ML estimates for real and hypothetical materials (not first-principles results)

Crystal	Space group	System	Method	Remark	Result
La<sub>6</sub>Mg<sub>23</sub>Sb	Fm-3m	interchange of one La atom and one Mg atom, charge: 0	ML-r²SCAN	-	ΔE for site exchange of a nearby atom pair 1.72 eV
As<sub>2</sub>NbO<sub>8</sub>Rb	R-3m	-	ML-r2SCAN+rVV10	-	modulus of rigidity 29.3 GPa
Cu<sub>3</sub>P<sub>4</sub>Sb<sub>6</sub>Se<sub>4</sub>	R-3m	-	ML-r²SCAN	-	modulus of rigidity 22.7 GPa
ScGe2	I4/mmm	-	ML-PBEsol + spin-orbit coupling	-	electron-phonon resistivity at 300 K 18.7 μΩ cm
MnH6C2Nb2O6	P-1	-	ML-r²SCAN	-	modulus of rigidity 23.7 GPa
C<sub>2</sub>H<sub>7</sub>CuNO<sub>6</sub>P<sub>2</sub>	P2<sub>1</sub>/c	-	ML-HSE06	-	estimated band gap 4.30 eV
CNTaTi	P6<sub>3</sub>/mmc	-	ML-r2SCAN, quasi-harmonic to first order	-	direction-averaged linear expansion coefficient α<sub>L</sub>(300 K) computed with the r2SCAN functional 5.5 ppm/K
Sr9Mn4V11O39	R3	-	ML-r2SCAN+U and HSE06	-	static ε<sub>r</sub> 31.0
YIr contact on Si (110), with interfacial Ga	-	-	ML-r2SCAN with HSE06 band edges	this method failed a lab check	barrier height Φ<sub>Bn</sub> 0.47 eV
AgBi<sub>4</sub>IO<sub>10</sub>	P-1	(011) face	ML-r²SCAN	-	E<sub>vac</sub> − E<sub>VBM</sub> 5.06 eV
La<sub>3</sub>N<sub>5</sub>Nd<sub>2</sub>	Pmm2	-	ML-r²SCAN	-	electronic contribution to the dielectric constant from r2SCAN 9.3
Cr (110)/single-layer ZrNCl contact	-	-	ML-r2SCAN+rVV10	-	unrelaxed interfacial cleavage energy 0.88 J/m²